Estimates from a network trained on simulations for materials that may not exist (not first-principles results):

When the interface of In0.375Ga0.625As0.8125P0.1875 with In0.4375Al0.25Ga0.3125P on a (001) GaAs substrate is calculated with ML-HSE06 + spin-orbit coupling (remark: this method failed a lab check), the conduction band offset of In0.4375Al0.25Ga0.3125P with respect to In0.375Ga0.625As0.8125P0.1875 is 0.5 eV.
When the interface of SiGe (Ge content 65.625%) with SiGe (Ge content 53.125%) on a (110) GaAs substrate is calculated with ML-HSE06 + spin-orbit coupling (remark: this method failed a lab check), the conduction band offset of Si0.46875Ge0.53125 with respect to Si0.34375Ge0.65625 is -0.1 eV.
When the interface of In0.5Al0.5As0.5P0.5 with GaAsP (P content 50%) on a (110) InP substrate is calculated with ML-HSE06 + spin-orbit coupling (remark: this method failed a lab check), the conduction band offset of GaAs0.5P0.5 with respect to In0.5Al0.5As0.5P0.5 is -0.4 eV.
When the interface of AlP with GaAsP (P content 81.25%) on a (110) Hg0.5625Zn0.4375S substrate is calculated with ML-HSE06 + spin-orbit coupling (remark: this method failed a lab check), the conduction band offset of GaAs0.1875P0.8125 with respect to AlP is 0.3 eV.
When the interface of GaSb with In0.25Al0.625Ga0.125Sb on a (001) ZnTe substrate is calculated with ML-HSE06 + spin-orbit coupling (remark: this method failed a lab check), the conduction band offset of In0.25Al0.625Ga0.125Sb with respect to GaSb is 0.3 eV.
We ran ML-HSE06 + spin-orbit coupling on the interface of InAlAs (In content 25%) with In0.125Al0.5625Ga0.3125As0.5P0.5 on a (001) In0.625Ga0.375As substrate (remark: this method failed a lab check) and found that its conduction band offset of In0.125Al0.5625Ga0.3125As0.5P0.5 with respect to In0.25Al0.75As is -0.2 eV.
When the interface of AlGaSb (Al content 37.5%) with InGaSb (In content 12.5%) on a (001) GaSb substrate is calculated with ML-HSE06 + spin-orbit coupling (remark: this method failed a lab check), the conduction band offset of In0.125Ga0.875Sb with respect to Al0.375Ga0.625Sb is -0.4 eV.
We ran ML-HSE06 + spin-orbit coupling on the interface of In0.125Al0.125Ga0.75As with AlAsP (P content 81.25%) on a (001) GaAs substrate (remark: this method failed a lab check) and found that its conduction band offset of AlAs0.1875P0.8125 with respect to In0.125Al0.125Ga0.75As is -0.2 eV.
When the interface of InGaN (In content 12.5%) with AlGaN (Al content 6.25%) on a (0001) AlN substrate is calculated with ML-HSE06 + spin-orbit coupling (remark: this method failed a lab check), the conduction band offset of Al0.0625Ga0.9375N with respect to In0.125Ga0.875N is 0.5 eV.
We ran ML-HSE06 + spin-orbit coupling on the interface of In0.4375Al0.5Ga0.0625P with AlGaAs (Al content 6.25%) on a (001) GaAs substrate (remark: this method failed a lab check) and found that its conduction band offset of Al0.0625Ga0.9375As with respect to In0.4375Al0.5Ga0.0625P is -0.1 eV.
When ZnO/In0.125Al0.5625Ga0.3125N on ZnO(0001) is calculated with ML-HSE06 + spin-orbit coupling (remark: this method failed a lab check), the conduction band offset of In0.125Al0.5625Ga0.3125N with respect to ZnO is 0.6 eV.
When the interface of InP with AlGaSb (Al content 62.5%) on a (001) GaSb substrate is calculated with ML-HSE06 + spin-orbit coupling (remark: this method failed a lab check), the conduction band offset of Al0.625Ga0.375Sb with respect to InP is 0.9 eV.
When the interface of In0.75Ga0.25As0.875P0.125 with GaAsSb (Sb content 25%) on a (110) Zn0.4375Mg0.5625S substrate is calculated with ML-HSE06 + spin-orbit coupling (remark: this method failed a lab check), the conduction band offset of GaAs0.75Sb0.25 with respect to In0.75Ga0.25As0.875P0.125 is 0.5 eV.
When Si0.46875Ge0.53125/Si0.625Ge0.375 on Si0.5Ge0.5(110) is calculated with ML-HSE06 + spin-orbit coupling (remark: this method failed a lab check), the conduction band offset of Si0.625Ge0.375 with respect to Si0.46875Ge0.53125 is -0.1 eV.
We ran ML-HSE06 + spin-orbit coupling on the interface of ZnCdSe (Zn content 25%) with In0.6875Ga0.3125As0.5P0.5 on a (001) InP substrate (remark: this method failed a lab check) and found that its conduction band offset of In0.6875Ga0.3125As0.5P0.5 with respect to Zn0.25Cd0.75Se is 0.0 eV.
When the interface of GaAsP (P content 81.25%) with AlAsP (P content 37.5%) on a (110) GaAs substrate is calculated with ML-HSE06 + spin-orbit coupling (remark: this method failed a lab check), the conduction band offset of AlAs0.625P0.375 with respect to GaAs0.1875P0.8125 is -0.2 eV.